Surrogate-model predictions

Zr3Al3C5 (0001) [P63/mmc]/AgAlSe2 (101) [I-42d] junction
functional: surrogate r²SCAN+rVV10
remark: this method failed a lab check: work of separation
work of separation: 1.33 J m⁻²